Estimated by a model fitted to DFT

| compound | symmetry | case | method | binding energy, neutral complex from neutral partners [eV] |
|---|---|---|---|---|
| monoclinic HfO2 | P21/c | nearest-neighbor pair of a beryllium interstitial and a Ti_Hf substitution | estimated HSE06 | 1.53 |